Machine-learning estimates, not calculations

Task: estimate the estimated HSE06 result for one Ti atom in place of a host B atom with substitutional W on the B site as its nearest neighbour in zinc-blende BN.
Answer: association energy for Ti_B(0) + W_B(+1) → Ti_B–W_B(+1) 1.07 eV

Task: estimate the ML-HSE06 result for Cl(As) diffusing via V(As) in charge state -1 in zinc-blende GaAs.
Answer: migration barrier 2.78 eV